Values estimated by a neural network for real and hypothetical materials.

When Ga₀.₄₃Ge₀.₃₄W₀.₁₄In₀.₀₉O₁.₈₈ glass is calculated with ML-DFT-r2SCAN (remark: a learned potential made the glass), the static dielectric constant ε0 is 9.4.

When InZrOxNy glass (In:Zr = 90:10, O:N = 93:7) is calculated with ML-DFT-r2SCAN (remark: a learned potential made the glass), the static dielectric constant ε0 is 17.8.